Estimated by a model fitted to DFT

SiGe, ordered as zinc blende (the real alloy is random), interstitial Cu next to interstitial Na
functional: ML-estimated HSE06
remark: shallow levels aren't counted
transition level below conduction band (+2/0): 0.49 eV

BAs (F-43m), vacancy-mediated zirconium diffusion, zinc-blende, on B's site, paired with a vacancy of B, charge 0
functional: estimated r2SCAN
migration barrier: 3.98 eV